Na8N2Te in I41md / ML-r²SCAN / electronic contribution to the dielectric constant: 5.09
CaCrB2O7 in Pnma / ML-HSE / electronic contribution to the dielectric constant: 3.11